ML-r2SCAN+rVV10 gives Cu3SnAsP2S10 [Cc] an effective mass of holes in the c direction of 2.3 m_0.

ML-DFT-r2SCAN gives Na2HoIO6 [R-3, No. 148] an effective mass of holes in the c direction of 4 m_0.